Estimates for ideal, clean interfaces

| Crystal | Method | Remark | Ideal work of separation [J/m²] |
|---|---|---|---|
| orthorhombic Ru<sub>5</sub>Si<sub>3</sub>(010)/tetragonal Sn(110) interface | estimated r2SCAN+rVV10 | - | 2.86 |
| trigonal Ti<sub>2</sub>O(10-10)/hexagonal MoTe<sub>2</sub>(0001) interface | estimated r2SCAN+rVV10 | this method failed a lab check: work of separation | 1.8 |
| Ga(010) deposited on Nb<sub>2</sub>C(01−12) | estimated r2SCAN+rVV10 | this method has passed no lab check, and failed one on pairs that react | 3.3 |
| cubic PdGa(111)/tetragonal LuPO<sub>4</sub>(100) interface | estimated r2SCAN+rVV10 | this method failed a lab check: work of separation | 0.65 |
| Pnma Sr2Sn(001) on R-3m NaInSe2(10-14) | estimated r2SCAN+rVV10 | - | 0.86 |
| Pb(111) deposited on polar orthorhombic hafnia-structured ZrO<sub>2</sub>(210) | estimated r2SCAN+rVV10 | this method failed a lab check: a work of adhesion's change between two substrates | 0.6 |
| cubic CuCl(110)/cubic InAs(110) interface | estimated r2SCAN+rVV10 | - | 0.52 |
| hexagonal TiSe(10-10)/cubic LaZn(110) interface | estimated r2SCAN+rVV10 | - | 1.48 |
| tetragonal Hf<sub>3</sub>Ge(110)/HfO<sub>2</sub>(010) (Pbca) interface | estimated r2SCAN+rVV10 | this method failed a lab check: work of separation | 3.36 |
| I4/mmm CaO2(001) on R-3m AgScO2(0001) | estimated r2SCAN+rVV10 | - | 0.87 |
| cubic KI(100)/trigonal La<sub>2</sub>O<sub>2</sub>S(0001) interface | estimated r2SCAN+rVV10 | - | 0.27 |
| hexagonal InN(11-20)/cubic ZnSe(110) interface | estimated r2SCAN+rVV10 | - | 0.73 |
| R-3m Cs2O(0001) on F-43m SiC(111)A | estimated r2SCAN+rVV10 | - | 0.78 |
| I4/mmm TiAl3(112) on P-6m2 MoC(11-20) | estimated r2SCAN+rVV10 | - | 4.26 |
| Pm-3m MgAu(110) on P4/mmm NbIr(101) | estimated r2SCAN+rVV10 | - | 2.95 |
| cubic HoS(100)/cubic K<sub>2</sub>S(110) interface | estimated r2SCAN+rVV10 | this method failed a lab check: work of separation | 0.58 |